Crystal & Symmetry & Case & Method & Ionization potential [eV] \\
\hline
(111)-oriented germanium dioxide surface & Fd$\bar{3}$m & from the bulk band edges & ML-hybrid DFT (HSE06) & 9.9 \\